Estimated by a model fitted to DFT

Within ML-estimated r²SCAN+rVV10, Fd-3m ZnGa2O4(100) on P4/nmm PrOBr(001) is found to have a work of separation of 1.12 J/m². Within ML-estimated r²SCAN+rVV10, the ditantalum nitride (0001) [P-31m]/aluminum tetraoxycarbide (110) [Cmc21] interface (remark: this method failed a lab check: work of separation) is found to have a work of separation of 1.93 J/m². the Hf3Si2(100) [P4/mbm]/yttrium disilicide (10-11) [P6/mmm] interface was studied in ML-estimated r²SCAN+rVV10, where its work of separation equals 2.72 J/m². the Bi4Se3(0001) [R-3m]/TiGa3(101) [I4/mmm] interface was studied in ML-estimated r²SCAN+rVV10, where its work of separation equals 1.15 J/m². the Pd7Se2(10-1) [P21/c]/zirconium silicon selenide (001) [P4/nmm] interface was studied in ML-estimated r²SCAN+rVV10, where its work of separation equals 1.11 J/m². Within ML-estimated r²SCAN+rVV10, the gallium(001) [Cmce]/lanthanum zirconate (110) [Fd-3m] interface (remark: this method failed a lab check: work of separation) is found to have a work of separation of 0.67 J/m². Within ML-estimated r²SCAN+rVV10, Fm-3m Cu(111) on R-3c GaBO3(10-11) (remark: this method failed a lab check: work of separation) is found to have a work of separation of 0.97 J/m². Within ML-estimated r²SCAN+rVV10, the gold(111) [Fm-3m]/CuAu(101) [P4/mmm] interface is found to have a work of separation of 2.49 J/m². R-3m Ti5Al2C3(0001) on R3m InSe(0001) was studied in ML-estimated r²SCAN+rVV10 (remark: this method failed a lab check: work of separation), where its work of separation equals 2.38 J/m². Within ML-estimated r²SCAN+rVV10, P-4m2 AlInP2(100) [zincblende (110)] on P-3m1 SrMg2As2(0001) is found to have a work of separation of 0.9 J/m². Within ML-estimated r²SCAN+rVV10, the V2B3(010) [Cmcm]/CaTi2O4(001) [Cmcm] interface is found to have a work of separation of 3.06 J/m². Within ML-estimated r²SCAN+rVV10, Pm-3m NbIr3(100) on I-4 Cu2ZnSnSe4(100) (remark: this method failed a lab check: work of separation) is found to have a work of separation of 3.15 J/m². Within ML-estimated r²SCAN+rVV10, the tin selenide (111) [Cmcm]/CuRhO2(01-12) [R-3m] interface is found to have a work of separation of 1.38 J/m². P63/mcm Hf5Al3N(10-10) on Pn-3m Ag2O(110) was studied in ML-estimated r²SCAN+rVV10 (remark: this method failed a lab check: work of separation), where its work of separation equals 4.92 J/m². Within ML-estimated r²SCAN+rVV10, C2/m TaSb2(001) on Pm-3m HoTl(111) is found to have a work of separation of 2.48 J/m². the discandium carbide (01-11) [P-3m1]/calcium bromide (100) [Pnnm] interface was studied in ML-estimated r²SCAN+rVV10 (remark: this method failed a lab check: work of separation), where its work of separation equals 0.45 J/m².